These calculated values have been blurred a little, so none is exact

[approximate HSE06 hybrid DFT] zinc-blende GaP (F-43m), O on P's site next to S on P's site (remark: the host may rearrange around O_P–S_P(0)): trap level Et − Ev (2+/0) = 0.85 eV